Crystal; Space group; System; Functional; Remark; Result
AlSiTe₃; P4̄c2; point defect C_Te; an ML model of the study of a defect (r2SCAN, against HSE06's band edges, with one trapped carrier's self-interaction removed); further charges may be stable; defect's formation energy in mid-gap, under the growth that favours it 3.48 eV
Mg3ZnCu2Sn6Te12; P-43m; -; ML-r2SCAN and r2SCAN+rVV10; -; static permittivity 23.9
La (lanthanum); P6₃/mmc; Au at infinite dilution; ML-r2SCAN; -; heat of solution from its element -1.01 eV
In₀.₅Al₀.₅As₀.₇₅Sb₀.₂₅/InAs grown on GaSb(001); -; -; ML-HSE06+SOC; this method failed a lab check; electron barrier from the first layer into the second -0.68 eV
Sc₃NbN₂; Cmcm; neutral point defect Vac_N, N-rich conditions; ML-r2SCAN; -; defect formation energy 4.34 eV
La₃Bi₂S; P3̄m1; -; ML-r2SCAN+rVV10; -; shear modulus 34.6 GPa
zircon dysprosium vanadate; -; -; ML-HSE06+D3; 4f levels left out; estimated band gap 4.60 eV
Ti₂Pd₃/Si(111), with Er segregation; -; -; ML-r2SCAN; -; interface energy -0.38 J/m²
Mo₂B/BAs(110); -; -; ML-r2SCAN; -; interface energy 1.88 J/m²
amorphous Zr52Al41Hf7 oxide; -; -; ML-r2SCAN with HSE06's shift; "a learned potential made the glass; this method failed a lab check"; estimated Tauc gap 5.32 eV
Zn₃SrS₄; Cmmm; -; ML-r2SCAN+rVV10; without LO-TO splitting; top optical phonon 368 cm-1
SrZnInSi₃AgPt; P1; -; ML-HSE06; -; estimated band gap 0.00 eV
crystalline HfNbC₂/a-ZrO₂ interface; -; -; ML-r2SCAN; "a learned potential made the glass; this method failed a lab check"; effective work function 3.93 eV
Al₂Se₂S; Cc; -; ML-HSE06; -; estimated band gap 3.40 eV
Zr₆Hf₇O₂₆(010) surface; P2₁/c; -; ML-r2SCAN; -; surface energy 1.48 J/m2
AlAsP (P content 12.5%)/In₀.₆₈₇₅Ga₀.₃₁₂₅As₀.₂₅P₀.₇₅ grown on In₀.₃₇₅Al₀.₆₂₅As(001); -; -; ML-HSE06+SOC; this method failed a lab check; hole barrier from the first layer into the second -0.17 eV
amorphous Co61Nb27Ta12; -; -; ML-r2SCAN; a learned potential made the glass; formation energy 0.05 eV/atom
non-crystalline hafnium yttrium tellurium oxynitride (Hf₀.₇₃Y₀.₂₃Te₀.₀₄O₁.₄₁₈N₀.₃₁₁); -; -; ML-r2SCAN+rVV10; a learned potential made the glass; Young's modulus 139 GPa
CuScF₆(011̄2) surface; R3̄; from the bulk band edges; ML-HSE06; -; ionization energy 11.50 eV
SmMgCa6; P-4m2; -; ML-r2SCAN; -; energy of formation 0.02 eV/atom
Nb₂AlC/Si(001); -; -; ML-r2SCAN; -; interface energy 0.64 J/m²
KRbH₂Se₂; I4̄2m; -; ML-r2SCAN; -; bulk modulus 13.8 GPa
HfAuP; Pnma; -; ML-HSE06; -; estimated band gap 0.00 eV
non-crystalline Hf₀.₅₉Sc₀.₁₉Mg₀.₁₅Al₀.₀₇O₁.₇₂; -; -; ML-r2SCAN+rVV10; a learned potential made the glass; Young's modulus 145 GPa
Zr7NbSb4N8; P4mm; -; ML-r2SCAN; -; bulk modulus 98 GPa
La(111)/wurtzite-type GaN(101̄0) interface; -; -; ML-r2SCAN+rVV10 with HSE06 band edges; -; electron barrier 1.03 eV
BaPtS3; P63/mmc; (10-10) surface; ML-r2SCAN+rVV10; -; ionization energy 4.31 eV
non-crystalline Se₀.₆₄S₀.₂₇Bi₀.₀₉; -; -; ML-r2SCAN; a learned potential made the glass; static dielectric constant 9.6
AgAlCl4; P21/c; -; ML-HSE06; -; electronic permittivity 2.75
BaPt₂Bi₂; I4/mmm; -; ML-r2SCAN+rVV10; -; shear modulus 18.6 GPa
largely disordered Mg₃Ti/a-Al₂O₃ interface, interfacial oxygen 7 nm⁻²; -; -; ML-r2SCAN; a learned potential made the glass; unrelaxed work of separation 2.63 J/m²
Au(111) on MgWO4(010) (wolframite structure); -; -; ML-r2SCAN+rVV10 with HSE06 band edges; -; electron barrier 1.75 eV